A fitted model's guesses for real and hypothetical materials (not simulated directly).

With ML-r²SCAN with HSE06 band edges, we obtain for interstitial N in ScN (space group P63mc) (remark: further charges may be stable) a transition level above valence band (+1/0) of 0.97 eV.
With ML-HSE, we obtain for VAlF3 (space group Pm-3m, No. 221) an estimated band gap of 2.18 eV.